Surrogate-model predictions for materials that may not exist (not calculations):

* monoclinic Ca2CuSi2 (calcium copper silicide) (space group C2/m): ML-r²SCAN minimum unscreened plasma energy over polarizations 2.23 eV
* Sc5Pt6 (space group Cmmm): ML-r²SCAN minimum unscreened plasma energy over polarizations 3.07 eV
* tetragonal YNb2B2 (yttrium niobium boride) (space group I4/mmm): ML-r²SCAN minimum unscreened plasma energy over polarizations 3.45 eV
* ScAg5In (space group I-4m2): ML-r²SCAN minimum unscreened plasma energy over polarizations 4.12 eV
* tetragonal ordered TbPd2Si1.5Ge0.5 (space group P-4m2): ML-r²SCAN minimum unscreened plasma energy over polarizations 4.28 eV
* orthorhombic Sr4CaLaSb6Pt8 (space group Imm2): ML-r²SCAN minimum unscreened plasma energy over polarizations 2.28 eV
* tetragonal rhodium disulfide (space group P4/nmm): ML-r²SCAN minimum unscreened plasma energy over polarizations 2.27 eV
* Sm6P2O2Se (space group C2/m): ML-r²SCAN minimum unscreened plasma energy over polarizations 1.98 eV
* Sr2PtGa3 (space group P63/mmc): ML-r²SCAN minimum unscreened plasma energy over polarizations 3.35 eV
* monoclinic CoAu3Pd intermetallic (space group C2/m): ML-r²SCAN minimum unscreened plasma energy over polarizations 4.34 eV
* tetragonal Ca2Pt7ZrSi3 (calcium platinum zirconium silicide) (space group P4/mmm): ML-r²SCAN minimum unscreened plasma energy over polarizations 2.21 eV
* monoclinic MoNi2Rh6 intermetallic (space group C2/m): ML-r²SCAN minimum unscreened plasma energy over polarizations 3.80 eV